Approximate values: calculated results with some random noise added.

Method: approximate r²SCAN+rVV10 with HSE06 band edges; property: conduction offset (film less substrate); structure: Fm-3m Mg2Ge(110) on Pnma YScO3(100); value: about -1.26 eV.
Estimated binding energy (positive if they attract) (Sc_Hf(-1) + Sr_Hf(-2) → Sc_Hf–Sr_Hf(-3)) for a pair made of Sr substituting for Hf and Sc substituting for Hf in polar orthorhombic hafnium oxide (Pca2_1) (approximate r²SCAN): about -0.27 eV.
Approximate HSE predicts the binding energy (positive if they attract) (between neutral defects) for a pair made of an O interstitial and Si substituting for Hf in monoclinic hafnium oxide to be 0.58 eV.
The value we adopt for the approximate HSE binding energy (positive if they attract) (Ti_Hf(0) + Y_Hf(-1) → Ti_Hf–Y_Hf(-1)) of a pair made of Y substituting for Hf and Ti substituting for Hf in o-hafnium oxide (Pca2_1) is 0.04 eV.
System: I4/mmm Sr4As2O(001) on Fm-3m NaF(100); functional: approximate r²SCAN+rVV10 with HSE06 band edges; conduction offset (film less substrate): about -1.42 eV.
Note on the ZnSiO3(110) (C2/c)/BP(110) (F-43m) heterojunction: conduction offset (film less substrate) with approximate r²SCAN+rVV10 with HSE06 band edges is 1.3 eV.
The transition level below conduction band (0/-2) for a pair made of an O interstitial and an O interstitial in β-gallium oxide, according to approximate HSE, is about 1.24 eV.
If you need the segregation energy from the bulk for the As_Si defect coordinated to 4 Ti and 3 Si at site 3 in plane 1 of Si/a-Ti0.62Si0.38 junction sample 2, approximate HSE06+SOC gives -0.72 eV.
As for a pair made of Zn substituting for Sn and Ta substituting for Sn in rutile tin dioxide, the transition level below conduction band (0/-1) with approximate HSE comes out at 1.6 eV.
Checked the approximate HSE binding energy (positive if they attract) (between neutral defects) for a pair made of N at an interstitial site and P substituting for Si in 4H-silicon carbide (remark: N_i can rearrange into a lower defect) and got about 2.6 eV.
In approximate r²SCAN+rVV10, the work of separation associated with Cmcm YGe3(010) on Cmcm BaPd(010) is 1.8 J/m².
We consider interstitial Ag diffusion in lithium tantalate (LiTaO3) (R3c, rhombohedral, 2+ charge state, unpaired electrons: 1), for which the approximate r²SCAN upper bound on the migration barrier (in all three dimensions) is about 2.0 eV.
